Values estimated by a neural network for materials that may not exist.

compound & symmetry & method & remark & result \\
\hline
In0.125Al0.6875Ga0.1875P/InP on InP(001) & - & ML-HSE06+SOC & this method failed a lab check & hole barrier from the first layer into the second layer 0.0 eV \\
B in Pd at 900 K & - & ML-r2SCAN & - & grain-boundary segregation free energy ΔG$_{seg}$ -0.3 eV \\
β-Al$_{1.5}$In$_{0.5}$O$_3$/β-AlIn$_{0.25}$Ga$_{0.75}$O$_3$ heterojunction, coherently strained to (010)-oriented β-Ga$_2$O$_3$ & - & an ML model of a dielectric-dependent hybrid+SOC & this method failed a lab check & electron barrier from the first layer into the second layer -0.2 eV \\
triclinic Cs$_3$Rb$_3$Ca$_4$U$_2$Te$_{12}$ & P-1 & ML-r2SCAN and r2SCAN+rVV10 & - & static dielectric constant 11 \\